Surrogate-model predictions

[ML-predicted r2SCAN+rVV10] L12 HfIr3(100) on a L10 NbIr(101) substrate: interface separation energy = 5.65 J/m2
[ML-predicted r2SCAN+rVV10] wurtzite-derived Zn2PN3(100) on a TiO2(101) (I41/amd) substrate: interface separation energy = 0.71 J/m2